Throughout this document, values are a machine-learned model's estimates of what the named functional would produce, not calculations or measurements. Some random noise has been added.

Property: relaxed work of separation (impurity left on the energetically preferred surface); system: V2C(111) (ζ-Fe2N structure) coated with Sr(111), with 5.2 magnesium atoms per square nanometre at the boundary (remark: not checked against measurements); ML-estimated DFT (r2SCAN) value: about 1.16 J/m².
Note that the ML-estimated DFT (r2SCAN) relaxed interfacial work of separation for Co(0001) on In2O3(01-12) (corundum structure) with an amount of zirconium equivalent to 0.39 ML where the two meet (remark: not checked against measurements) is about 3.1 J/m².
Checked the ML-estimated r2SCAN+rVV10 relaxed separation work for SrO(110) (rock salt structure) covered first with a sheet density of 1.1e15 chlorine atoms per cm² and then with Ru(0001) (remark: this method failed a lab check: a work of adhesion's change between two substrates) and got 1.05 J/m².
ML-estimated DFT (r2SCAN) predicts the work of separation (relaxed separated slabs minus the joined interface, per unit area, with the impurity on its preferred side) for an interface holding 0.47 ML of oxygen between Co(0001) and TiO2(100) (rutile structure) (remark: not checked against measurements) to be 0.1 J/m².
The interfacial work of separation obtained with ML-estimated DFT (r2SCAN) for Ag(111) in contact with VN(001) (rock salt structure) across an interface containing carbon at an areal density of 14.3 nm^-2 (remark: not checked against measurements) is 0.27 J/m².
With the ML-estimated r2SCAN+rVV10 functional, the relaxed interfacial work of separation for Ni(001) on MgTiO3(10-14) (ilmenite structure) with 0.42 ML of sulfur trapped beneath the film (remark: this method failed a lab check: a work of adhesion's change between two substrates) works out to 0.3 J/m².
When Ir(111)/B-ended VB2(0001) (aluminium diboride structure) with aluminum at a dose of 9.3e14 cm^-2 between film and substrate (remark: not checked against measurements) is treated with ML-estimated DFT (r2SCAN), the relaxed separation work (lower of the values for leaving the impurity on the film or on the substrate) is 3.17 J/m².
With the ML-estimated DFT (r2SCAN) functional, the relaxed work of separation for the NiAl(110)-on-ZrC(001) (rock salt structure) interface carrying 8.3 atoms/nm² of nitrogen (remark: not checked against measurements) works out to about 1.62 J/m².
Based on ML-estimated r2SCAN+rVV10, the relaxed work of separation (cost per unit area of detaching the film, with the impurity on the more favourable face) for the Rh(111)/PtCoO2(01-12) (delafossite structure) junction incorporating fluorine at an areal density of 11.6 nm^-2 (remark: this method has passed no lab check, and failed one on pairs that react) is estimated at 1.2 J/m².
Estimated work of separation after relaxation for Sn(100) on MoB2(10-14) (rhombohedral MoB2 structure) with 3.2e14 hydrogen atoms per square centimetre trapped beneath the film (remark: not checked against measurements) (ML-estimated DFT (r2SCAN)): 1.11 J/m².
According to ML-estimated DFT (r2SCAN), the relaxed separation work (lower of the values for leaving the impurity on the film or on the substrate) for a layer of Ag(111) on a substrate of YF3(111) (β-YF3 structure) with magnesium at a dose of 3.4e14 cm^-2 sandwiched between them (remark: not checked against measurements) equals about 1.04 J/m².
